Machine-learning estimates, not calculations

1. cubic TiTc(111) deposited on tetragonal HfH2(101): surrogate r²SCAN+rVV10 interface separation energy 3.31 J/m²